Properties predicted by machine learning for materials that may not exist

| crystal | symmetry | system | method | remark | result |
|---|---|---|---|---|---|
| AlCrSe3 | P21/m | - | ML-HSE06 | - | estimated energy band gap 1.62 eV |
| GeSeS3 | Pc | - | ML-r²SCAN+rVV10 | without LO-TO splitting | maximum zone-center phonon frequency (no LO-TO splitting) 454 cm⁻¹ |
| amorphous Si85Ta9Sc6 oxynitride with 20% N | - | - | an ML model of a learned potential | - | mass per unit volume 2.99 g/cc |
| Mo6MgYS8 | P1 | - | ML-r2SCAN | - | shear elastic modulus 41.6 GPa |
| amorphous Ta54Ti34Hf12 oxide | - | - | ML-r²SCAN with HSE06's shift | a learned potential made the glass; this method failed a lab check | estimated Tauc optical gap 4.33 eV |
| Pd3Sn on GaP(001) | - | - | ML-r2SCAN | - | γ_int 0.69 J m⁻² |
| Pm-3m VRh3(111) on P-3m1 SnS2(0001) | - | - | ML-r²SCAN+rVV10 with HSE06 band edges | this method failed a lab check | electron Schottky barrier 0.66 eV |
| NiLu2O4 | P2_1 | paired Ni-on-Lu and Lu-on-Ni antisites, charge: 0 | ML-r2SCAN | - | formation energy of a close antisite pair 1.72 eV |
| GaP | F-43m | interstitial P | ML-r²SCAN with HSE06 band edges | further charges may be stable | (0/-) thermodynamic transition level above the valence band edge 1.24 eV |
| Hf2SrTe3 | P-3m1 | - | ML-PBEsol+SOC | - | room-temperature resistivity 90 uOhm cm |
| rhombohedral PdCoO2(01-15)/sodalite-type Ca4Al6O13(100) | - | - | ML-r²SCAN+rVV10 | this method failed a lab check | separation work 1.36 J m⁻² |
| amorphous Sb88Ca12 oxynitride with 37% N | - | - | ML-r²SCAN with HSE06's shift | a learned potential made the glass; this method failed a lab check | estimated Tauc optical gap 2.73 eV |
| GaSe(0001) [P6_3/mmc]/rhombohedral TlErS2(0001) | - | - | ML-r²SCAN+rVV10 with HSE06 band edges | 4f levels left out | barrier height for holes going from GaSe to TlErS2 -1.32 eV |
| Cu3Li | Imm2 | - | ML-r²SCAN, quasi-harmonic to first order | - | r2SCAN-calculated average linear thermal expansivity at T = 300 K 18.7 ×10⁻⁶ K⁻¹ |
| KZr3Te2 | P4/mmm | - | ML-r²SCAN+rVV10 | - | plasma energy ħω_p 2.75 eV |
| HfSiS contact to ML SnS2 | - | - | ML-r²SCAN+rVV10 with HSE06 band edges | this method failed a lab check | electron Schottky barrier 0.25 eV |
| Y5MgAg6 | Immm | - | ML-r²SCAN, quasi-harmonic to first order | - | r2SCAN-calculated average linear thermal expansivity at T = 300 K 14.6 ×10⁻⁶ K⁻¹ |
| Zr4Nb9Cr7In3 | P63/mmc | (0001) surface | ML-RPBE | - | H adsorption energy (RPBE) -0.90 eV |
| AlZnMn4C2 | P-6m2 | - | ML-r2SCAN | - | estimated energy band gap 0.00 eV |
| Zn0.1875Cd0.8125Te/MgSe on CdTe(001) | - | - | ML-HSE06+SOC | this method failed a lab check | barrier height for electrons going from Zn0.1875Cd0.8125Te to MgSe 0.33 eV |
| CuGaVO5 | Pnma | (001) surface | ML-r2SCAN | - | ionisation energy 7.22 eV |
| Ba3HfF10 | Cmcm | Mn on Hf's site | ML-DD-RSH-CAM | further charges may be stable | (0/-) thermodynamic transition level above the valence band edge 4.82 eV |
| Y2ZnRuSc4 | R-3m | - | ML-r2SCAN | - | bulk modulus B 66 GPa |
| TiZr2Y5N8 | P-3m1 | (01-12) facet | ML-r2SCAN | - | workfunction 1.81 eV |
| PdLaSb | F-43m | O replacing Sb | ML-r²SCAN with HSE06 band edges | further charges may be stable | (0/-) thermodynamic transition level above the valence band edge 0.26 eV |
| cubic ErSb(100)/rhombohedral NdAlO3(11-20) | - | - | ML-r²SCAN+rVV10 with HSE06 band edges | this method failed a lab check; 4f levels left out | electron Schottky barrier 1.33 eV |
| jarandolite CaB3O7H3 | - | paired Ca-on-H and H-on-Ca antisites, charge: 0 | ML-r2SCAN | - | formation energy of a close antisite pair 2.44 eV |
| Gd2Ge2O7 | C2/m | (110) facet | ML-r2SCAN | - | ionisation energy 6.63 eV |
| CaCO3 | Pnma | Bi replacing O | ML-r²SCAN with HSE06 band edges | further charges may be stable | (0/-) thermodynamic transition level above the valence band edge 4.00 eV |
| TiS2 contact to ML MoSSe (Se side down) | - | - | ML-r²SCAN+rVV10 | - | energy per unit area to separate the interface into unrelaxed slabs 0.30 J m⁻² |
| BeCuNaSiSe4 | Pc | neutral Cu vacancy defect, in the copper-rich limit | ML-r2SCAN | - | E_f 0.48 eV |
| CdP4 | P2_1/c | Se replacing P, under the most favorable growth conditions for the defect | ML-r²SCAN with HSE06 band edges | further charges may be stable | defect formation energy at mid-gap 1.32 eV |